Surrogate-model predictions

{"formula": "alpha-Al2O3", "sg": "R-3c", "case": "Sn-on-Al substitution next to an extra Cu atom between lattice sites", "xc": "ML-HSE06", "energy gain upon Sn_Al(-1) + Cu_i(+1) → Sn_Al–Cu_i(0) [eV]": 1.14}
{"formula": "zinc-blende BAs", "case": "strontium atom occupying a boron site paired with a fluorine interstitial", "xc": "ML-estimated HSE06", "Fermi-level-dependent binding energy at mid-gap [eV]": 0.97}
{"formula": "4H-SiC", "case": "one F atom in place of a host C atom and one C atom in an interstitial position side by side", "xc": "ML-estimated HSE06", "pair binding energy for a Fermi level at the conduction band's bottom [eV]": 4.42}
{"formula": "beta-Si3N4", "sg": "P63/m", "case": "complex of O on the N site and a Se_N substitution", "xc": "estimated HSE06", "fixed-charge binding energy (q = 0) [eV]": 1.21}
{"formula": "Hf0.5Zr0.5O2 in hafnia's polar orthorhombic form, with Hf and Zr in alternate (001) planes", "case": "Si occupying one Hf site next to Na at a site normally held by Zr", "xc": "ML-predicted HSE06", "binding energy in the neutral charge state [eV]": 1.39}
{"formula": "zinc-blende GaAs", "case": "Cl at an interstitial site with one B atom in place of a host Ga atom as its nearest neighbour", "xc": "estimated HSE06", "binding energy (positive if they attract) (B_Ga(0) + Cl_i(-1) → B_Ga–Cl_i(-1)) [eV]": 0.35}
{"formula": "litharge-type SnO", "case": "Mg on Sn's site next to Si on Sn's site", "xc": "ML-estimated HSE06", "binding energy when E_F lies at the conduction band's bottom [eV]": 0.07}
{"formula": "anatase TiO2", "case": "nearest-neighbor pair of F on the O site and a B_Ti substitution", "xc": "estimated HSE06", "binding energy in the neutral charge state [eV]": 3.16}
{"formula": "zinc-blende InP", "sg": "F-43m", "case": "Cd replacing an In atom paired with a Cl_P substitution", "xc": "ML-HSE06", "pair binding energy (Cd_In(-1) + Cl_P(+2) → Cd_In–Cl_P(+1)) [eV]": 0.98}
{"formula": "wurtzite ZnO", "sg": "P63mc", "case": "Te_O-N_i pair", "xc": "surrogate HSE06", "association energy for Te_O(+1) + N_i(+2) → Te_O–N_i(+3) [eV]": 0.42}
{"formula": "silicon", "case": "substitutional Se on the Si sublattice paired with a Co atom at an interstitial site", "xc": "estimated HSE06", "binding energy associated with Se_Si(0) + Co_i(+1) → Se_Si–Co_i(+1) [eV]": 0.56}
{"formula": "monoclinic HfO2", "sg": "P21/c", "case": "1NN complex of a single W atom replacing Hf with substitutional C on the O site", "xc": "surrogate HSE06", "association energy for C_O(-2) + W_Hf(-1) → C_O–W_Hf(-3) [eV]": -0.04}
{"formula": "hexagonal La2O3", "sg": "P-3m1", "case": "zinc substituting for lanthanum paired with a sodium interstitial", "xc": "ML-estimated HSE06", "binding energy of the 0 complex [eV]": 0.77}
{"formula": "α-quartz SiO2", "case": "single O interstitial and a single Sc atom replacing Si on neighbouring sites", "xc": "ML-HSE06", "pair binding energy at total charge -2 [eV]": -0.43}
{"formula": "diamond", "case": "Te_C substitutional defect directly beside Sn on the C sublattice", "xc": "ML-HSE06", "binding energy when E_F lies at mid-gap [eV]": -1.9}
{"formula": "SiGe, ordered as zinc blende (the real alloy is random)", "case": "As_Si-Se_Ge complex", "xc": "surrogate HSE06", "binding energy (positive if they attract) (As_Si(+1) + Se_Ge(0) → As_Si–Se_Ge(+1)) [eV]": 0.82}